Learned estimates of DFT results for possibly hypothetical materials (not first-principles results)

When Al2BeSiN4 in Pc (at T = 300 K) is calculated with ML-r²SCAN, the lattice thermal conductivity κ_l in the absence of isotopic disorder is 115 W/m-K.
We ran ML-r²SCAN+rVV10 on Cs3SnPSe7 in P-1 (at 300 K) and found that its lattice thermal conductivity κ_l in the absence of isotopic disorder is 0.320 W/m-K.
When CrBe15GdSbO20 in P4/mbm (at T = 300 K) is calculated with ML-r²SCAN, the lattice thermal conductivity κ_l in the absence of isotopic disorder is 13.5 W/m-K.
When ordered PtSe0.5S1.5 in P3m1 is calculated with ML-r²SCAN+rVV10, the r2SCAN-BTE orientationally averaged lattice thermal conductivity at 300 K in the isotopically pure limit is 69 W/m-K.
When GaSn2CuSe4 in I-42m (at T = 300 K) is calculated with ML-r²SCAN, the lattice thermal conductivity κ_l in the absence of isotopic disorder is 1.02 W/m-K.
We ran ML-r²SCAN on In4Ga3Ag2TlTe12 in P-1 (temperature: 300) and found that its r2SCAN-BTE orientationally averaged lattice thermal conductivity at 300 K in the isotopically pure limit is 0.286 W/m-K.
When Ti2PdO6 in P4_2/mnm (at T = 300 K) is calculated with ML-r²SCAN, the lattice thermal conductivity κ_l in the absence of isotopic disorder is 9.2 W/m-K.
When CsLuSeO3I2 in P2_1/m (temperature: 300) is calculated with ML-r²SCAN, the r2SCAN-BTE orientationally averaged lattice thermal conductivity at 300 K in the isotopically pure limit is 0.50 W/m-K.
When AgRa(CO3)2 in P-1 (at 300 K) is calculated with ML-r²SCAN, the lattice thermal conductivity κ_l in the absence of isotopic disorder is 1.65 W/m-K.
We ran ML-r²SCAN on Ca3SiO in Pm-3m and found that its r2SCAN-BTE orientationally averaged lattice thermal conductivity at 300 K in the isotopically pure limit is 7.6 W/m-K.
When ZrTiZn2N4 in I4/m is calculated with ML-r²SCAN, the r2SCAN-BTE orientationally averaged lattice thermal conductivity at 300 K in the isotopically pure limit is 6.9 W/m-K.
We ran ML-r²SCAN on Y13Gd3O24 in C2 (at T = 300 K) and found that its lattice thermal conductivity κ_l in the absence of isotopic disorder is 10.4 W/m-K.